Surrogate-model predictions

According to ML-DFT-HSE06, Nb on Hf's site next to interstitial Cu in monoclinic HfO2 (P21/c) has an association energy (Nb_{Hf}[+] + Cu_{i}[2+] ⇌ (Nb_{Hf}-Cu_{i})[3+], energy cost of separating the pair) of -0.32 eV.